Machine-learning estimates, not calculations

film of orthorhombic strontium pyrotantalate (010) on rhombohedral aluminum fluoride (11-20) | ML-predicted r2SCAN+rVV10 | work per unit area to separate the interface into two free surfaces 0.7 J/m2
film of B2 TbMg (110) on tetragonal Y₂BiO₂ (103) | ML-predicted r2SCAN+rVV10 | work per unit area to separate the interface into two free surfaces 1.6 J/m2